- LiInS2 [Pna21], neutral In vacancy, In-rich: ML-DFT (r2SCAN) formation energy 5.2 eV
- TeIn$_{2}$VSe$_{4}$ [#5], Va$_{Te}$[0], Te-rich conditions: ML-r2SCAN+rVV10 formation energy 1.5 eV
- AuRhO$_{3}$ [#62], v$_{Au}$[0], Au-rich conditions: ML-DFT (r2SCAN) formation energy 1.7 eV
- VMoNiPt3 [Pmmn], neutral Ni vacancy, Ni-rich: ML-DFT (r2SCAN) formation energy 1.9 eV
- Rb$_{2}$UPu$_{2}$S$_{6}$ [#12], v$_{Pu}$[0], Pu-rich conditions: ML-DFT (r2SCAN) formation energy 4.9 eV
- RbLiSnSe₂ (rubidium lithium tin selenide) [C2/m, No. 12], point defect V_Li⁰, Li-rich: ML-r2SCAN+rVV10 formation energy 2.6 eV
- Cs$_{2}$MnS$_{2}$ [#72], v$_{Cs}$[0], Cs-rich conditions: ML-r2SCAN+rVV10 formation energy 2.7 eV
- ZnPd$_{3}$O$_{7}$ [#62], v$_{Pd}$[0], Pd-rich conditions: ML-DFT (r2SCAN) formation energy 5.5 eV
- Tl$_{2}$PtS$_{2}$ [#55], v$_{Tl}$[0], Tl-rich conditions: ML-DFT (r2SCAN) formation energy 1.1 eV
- UZr$_{2}$As$_{4}$ [#63], v$_{As}$[0], As-rich conditions: ML-DFT (r2SCAN) formation energy 2.6 eV
- TiAg3Zn12 [P4/mmm], neutral Ag vacancy, Ag-rich: ML-DFT (r2SCAN) formation energy 0.3 eV
- La$_{2}$C$_{2}$O$_{7}$ [#11], v$_{O}$[0], O-rich conditions: ML-DFT (r2SCAN) formation energy 4.5 eV
- PrNiZn [#189], v$_{Pr}$[0], Pr-rich conditions: ML-DFT (r2SCAN) formation energy 2.8 eV
- Ba$_{2}$Au$_{5}$Sn$_{3}$ [#72], v$_{Sn}$[0], Sn-rich conditions: ML-DFT (r2SCAN) formation energy 1.2 eV
- InTi5N4 [C2], neutral N vacancy, N-rich: ML-DFT (r2SCAN) formation energy 3.4 eV
- YPdAl$_{3}$ [#63], v$_{Y}$[0], Y-rich conditions: ML-DFT (PBEsol) formation energy 4.0 eV